Machine-learning estimates, not calculations

ML-predicted r²SCAN+rVV10 gives an I4/mcm Ir$_{3}$Si(110)/Fm$\bar{3}$m Th(111) stack a work of separation of 5.1 J/m². ML-predicted r²SCAN+rVV10 predicts that a Pm$\bar{3}$m TmTl(110)/I4/mmm MoSi$_{2}$(001) stack has a work of separation of 2.6 J/m². ML-predicted r²SCAN+rVV10 gives a P$\bar{3}$m1 SrMg$_{2}$As$_{2}$(0001)/P6$_{3}$mc ZnS(0001)A stack a work of separation of 0.4 J/m². ML-predicted r²SCAN+rVV10 gives a Fm$\bar{3}$m ScS(100)/P$\bar{6}$m2 TaN(10$\bar{1}$1) stack a work of separation of 2.8 J/m². ML-predicted r²SCAN+rVV10 gives a Pnma FeB(001)/F$\bar{4}$3m SiGe(110) stack (remark: this method failed a lab check: work of separation) a work of separation of 2.5 J/m². ML-predicted r²SCAN+rVV10 gives Im-3m Na(100) on I4/m Ba2CaWO6(110) (remark: this method failed a lab check: work of separation) a work of separation of 1 J/m². ML-predicted r²SCAN+rVV10 predicts that a F$\bar{4}$3m GaSb(100)/I4/mcm SrS$_{2}$(112) stack has a work of separation of 0.7 J/m². ML-predicted r²SCAN+rVV10 gives a P2$_{1}$2$_{1}$2$_{1}$ BaSiO$_{3}$(001)/P6$_{3}$/mmc BN(0001) stack a work of separation of 0.4 J/m². ML-predicted r²SCAN+rVV10 predicts that a P6$_{3}$/mmc Nb$_{2}$AlC(0001)/R$\bar{3}$m Sr$_{2}$NI(0001) stack (remark: this method failed a lab check: work of separation) has a work of separation of 0.8 J/m². ML-predicted r²SCAN+rVV10 predicts that a R$\bar{3}$c LaCuO$_{3}$(10$\bar{1}$4)/R$\bar{3}$m Bi(01$\bar{1}$2) stack has a work of separation of 1.2 J/m². ML-predicted r²SCAN+rVV10 gives P213 PdGa(100) on Fd-3m ScNi2(100) a work of separation of 3.3 J/m². ML-predicted r²SCAN+rVV10 gives P-3m1 Ta2C(0001) on Pbcm PbO(100) (remark: this method failed a lab check: work of separation) a work of separation of 1 J/m². ML-predicted r²SCAN+rVV10 gives the interface between Ag(001) and thortveitite-type Y$_{2}$Si$_{2}$O$_{7}$(110) (remark: this method failed a lab check: a work of adhesion's change between two substrates) a work of separation of 0.7 J/m². ML-predicted r²SCAN+rVV10 predicts that an Imma Ca$_{3}$GeO(110)/I4/mmm Bi$_{2}$O$_{2}$Se(112) stack has a work of separation of 1.8 J/m². ML-predicted r²SCAN+rVV10 predicts that an Im$\bar{3}$m V(110)/Immm Rb$_{2}$PtS$_{2}$(013) stack (remark: this method failed a lab check: work of separation) has a work of separation of 2 J/m². ML-predicted r²SCAN+rVV10 gives a P6$_{3}$/mmc Zr$_{3}$Al$_{3}$C$_{5}$(0001)/I4/mcm Ta$_{2}$B(001) stack a work of separation of 3.1 J/m². ML-predicted r²SCAN+rVV10 gives Imm2 Cu2GeTe3(101) on P63/mmc Mg(0001) a work of separation of 1 J/m². ML-predicted r²SCAN+rVV10 predicts that a P6$_{3}$/mmc Hf(10$\bar{1}$0)/Fm$\bar{3}$m VH$_{2}$(110) stack has a work of separation of 3.5 J/m². ML-predicted r²SCAN+rVV10 predicts that a Pnma PtSi(101)/P6$_{3}$/mmc Ti$_{2}$GaN(0001) stack has a work of separation of 4.6 J/m². ML-predicted r²SCAN+rVV10 gives an Imm2 Cu$_{2}$GeTe$_{3}$(010)/Fm$\bar{3}$m CaO(100) stack (remark: this method failed a lab check: work of separation) a work of separation of 0.4 J/m². ML-predicted r²SCAN+rVV10 gives a P4$_{1}$32 Mo$_{3}$Al$_{2}$C(100)/Pm$\bar{3}$m TmAu(100) stack a work of separation of 3.6 J/m². ML-predicted r²SCAN+rVV10 predicts that P213 PdGa(100) on Ia-3 AgSbF6(100) (remark: this method failed a lab check: work of separation) has a work of separation of 1.1 J/m². ML-predicted r²SCAN+rVV10 predicts that Ta(110) on WSi2(110) (molybdenum disilicide structure) (remark: this method has passed no lab check, and failed one on pairs that react) has a work of separation of 5 J/m². ML-predicted r²SCAN+rVV10 predicts that rhombohedral CaCO3(21-34) on tetragonal Cu2ZnGeS4(110) has a work of separation of 0.7 J/m². ML-predicted r²SCAN+rVV10 predicts that a Fm$\bar{3}$m CoSi$_{2}$(111)/Fm$\bar{3}$m Ca(111) stack has a work of separation of 3 J/m². ML-predicted r²SCAN+rVV10 gives a Pnnm CuSe$_{2}$(101)/P6$_{3}$/mmc Pm(0001) stack a work of separation of 3.4 J/m². ML-predicted r²SCAN+rVV10 gives a Pm$\bar{3}$m YbPd(110)/R$\bar{3}$m KErS$_{2}$(0001) stack (remark: this method failed a lab check: work of separation) a work of separation of 0.4 J/m². ML-predicted r²SCAN+rVV10 predicts that a R$\bar{3}$ Mo$_{3}$Te$_{4}$(10$\bar{1}$1)/P6/mmm YB$_{2}$(10$\bar{1}$1) stack has a work of separation of 1.7 J/m². ML-predicted r²SCAN+rVV10 predicts that the interface between Ce(001) and B-terminated aluminium diboride-type ScB$_{2}$(0001) (remark: this method has passed no lab check, and failed one on pairs that react) has a work of separation of 5.1 J/m². ML-predicted r²SCAN+rVV10 predicts that a P2$_{1}$3 RhSi(110)/P6$_{3}$/mmc InGaO$_{3}$(10$\bar{1}$2) stack (remark: this method failed a lab check: work of separation) has a work of separation of 2 J/m². ML-predicted r²SCAN+rVV10 predicts that a P4$_{2}$/mnm SnO$_{2}$(100)/Pnma SrCaGe(001) stack has a work of separation of 2 J/m². ML-predicted r²SCAN+rVV10 predicts that P63/mmc Tc(0001) on I-42m Cu2ZnGeSe4(101) (remark: this method failed a lab check: work of separation) has a work of separation of 2.6 J/m².